ML estimates for known or invented materials.

Crystal & Symmetry & System & Theory & Remark & Result \\
\hline
Zr22Nb2GaCo8Cu18 & Pbam & - & ML-r2SCAN & - & plasma frequency 2.0 eV \\
Ge2Sb3Te3I5Br2 & F-43m & - & ML-r2SCAN+rVV10 & - & bulk elastic modulus 18 GPa \\
Bi2SnO5 & Cmcm & at 300 kelvin & ML-r2SCAN & - & kL (no isotope scattering) 2.7 W/m·K \\
ZnUO4 (zinc monouranate) & Pbcn & - & ML-r2SCAN & - & r2SCAN-BTE orientationally averaged lattice thermal conductivity at room temperature in the isotopically pure limit 2.9 W/m·K \\
glassy tellurium aluminum lanthanum oxynitride (Al/(Te+Al+La) = 0.31, La/(Te+Al+La) = 0.05, N/(N+O) = 0.13) & - & - & an ML model of a learned potential & - & mass density 4.4 g/cm3 \\
C11H6O4 & P-1 & - & ML-r2SCAN, quasi-harmonic to first order & - & r²SCAN orientation-averaged coefficient of linear thermal expansion at room temperature 18 10⁻⁶/K \\
glassy La0.77Al0.23O1.5 & - & - & ML-r2SCAN+rVV10 & a learned potential made the glass & energy of formation -3.6 eV per atom \\
HfVSn2Te2At6Ru & P-1 & - & ML-r2SCAN+rVV10 & - & bulk elastic modulus 20 GPa \\
scheelite-structured SrMoO4(112) covered by TiAl(101) & - & - & ML-r2SCAN+rVV10 with HSE06 band edges & - & φBn 0.7 eV \\
Y2Mg2Ru & I4/mmm & - & ML-LDA & - & bulk elastic modulus 60 GPa \\
Zr-terminated orthorhombic perovskite-structured CaZrO3(010) covered by CuZn(110) & - & - & ML-r2SCAN+rVV10 with HSE06 band edges & - & φBn 2.3 eV \\
CsAl2Sb2 & Pnma & - & ML-r2SCAN & - & ΔHf -0.4 eV per atom \\